A fitted model's guesses (not calculations)

* Ca₄SnSe₂S₃(100) [P4/nmm]: ML-r²SCAN specific surface energy 0.40 J/m²
* Hf-doped MgO glass (17 cation % Hf): ML-r²SCAN+rVV10 (remark: a learned potential made the glass) Young modulus 132 GPa
* Ag₂Ga₂SeS₃ [C2], substitutional Si impurity at the Ga site: ML-DD-RSH-CAM (remark: further charges may be stable) (+1/0) thermodynamic transition level above the valence band edge 2.51 eV
* Al₄₆.₃O₂₂N₃₁.₇ glass: ML-r²SCAN+rVV10 (remark: a learned potential made the glass) ρ 3.07 g/cm^3
* P3̄m1 Ta₂C (0001)/F4̄3m InP (100): ML-r²SCAN+rVV10 (remark: this method failed a lab check) separation work 3.68 J/m²
* GaAs₀.₆₂₅P₀.₃₇₅/Ge, coherently strained to (001)-oriented GaAs: ML-HSE06 + SOC (remark: this method failed a lab check) VBO (first layer − the second layer) -0.67 eV
* Ca2SiN2 [P42/mbc], neutral N vacancy, N-rich: ML-r²SCAN formation energy 3.03 eV
* K₂Ba₁₀Si₄O₁₉ [P4/m]: ML-r²SCAN hole effective mass 4.4 m0